Machine-learning estimates, not calculations

Formula & Method & Remark & Ideal work of separation [J/m2] \\
\hline
Pm-3m Fe4N(110) on Pnnm FeP2(001) & estimated r2SCAN+rVV10 & this method failed a lab check: work of separation & 3.45 \\